Estimated by a model fitted to DFT

Formula  Case  Method  Remark  Result
4H-silicon carbide  vanadium incorporated on the C sublattice paired with Au incorporated on the C sublattice  ML-hybrid DFT (HSE06)  shallow levels aren't counted  (+/0) charge transition level above the VBM 1.13 eV
monoclinic HfO2  complex of the Ag-on-Hf substitution and Al substituting for Hf at nearest-neighbour separation  estimated HSE06  shallow levels aren't counted  transition level above valence band (-3/-4) 2.46 eV
zinc-blende InP  complex of O at a P site and W replacing an In atom  estimated HSE06  shallow levels aren't counted  transition level above valence band (+2/+1) 0.75 eV
cubic CaF2  nearest-neighbor pair of an extra, interstitial lithium atom and a Ge_Ca substitution  ML-estimated HSE06  shallow levels aren't counted  energy of the +3/+1 transition above the valence band top 4.35 eV
cubic GaAs  Se_As-Cr_i pair  estimated HSE06  shallow levels aren't counted  ε(+1/0) − E_V 1.31 eV
low quartz (SiO2)  interstitial H paired with one Y atom in place of a host Si atom at nearest-neighbour distance  surrogate HSE06  shallow levels aren't counted  0/-2 level relative to the VBM 6.5 eV
germanium  Pt at a site normally held by Ge adjacent to Al substituting for Ge  ML-estimated HSE06  shallow levels aren't counted  position of the 0/-1 level above the VBM 0.26 eV
cubic AlAs  one Sr atom in place of a host Al atom adjacent to the Cl_As substitutional defect  surrogate HSE06  shallow levels aren't counted  location of ε(+1/0) above the valence band edge 1.73 eV